# Values estimated by a neural network for known or invented materials (not first-principles results)

CsSc$_{3}$Nb$_{3}$PO$_{15}$ in Cmcm by ML-DFT (r2SCAN) → average electron effective mass 1.58 mₑ
Tl(0001) in contact with BN(0001) (layered boron nitride structure) by ML-r2SCAN+rVV10 (remark: this method failed a lab check) → work of separation W$_{sep}$ 0.34 J/m2
glassy 32.2Al$_{2}$O$_{3}$·48.3MgO·17.4SiO$_{2}$·2B$_{2}$O$_{3}$ by ML-r2SCAN with HSE06's shift (remark: a learned potential made the glass; this method failed a lab check) → predicted Tauc optical gap 5.33 eV
cubic SrF$_{2}$(110) deposited on orthorhombic BaTiO$_{3}$(100), fit 3 by ML-r2SCAN+rVV10 with HSE06 band edges → E$_{v}$(SrF$_{2}$) - E$_{v}$(BaTiO$_{3}$) -2.59 eV
Ba$_{2}$AgReO$_{6}$ in I4/m by ML-DFT (r2SCAN) → high-frequency dielectric constant 5.86
a-ZrO$_{2}$–crystalline Ru$_{3}$Ti interface, with 2 interfacial O atoms per nm² by ML-DFT (r2SCAN) (remark: a learned potential made the glass) → work of adhesion W$_{ad}$ for rigid separation 3.38 J/m2
bilayer ThSe2 by ML-r2SCAN+rVV10 (remark: this method failed a lab check) → ideal work of separation 0.309 J/m2
Ni2TaAl in Fm-3m by ML-DFT (r2SCAN) → bulk modulus B 212 GPa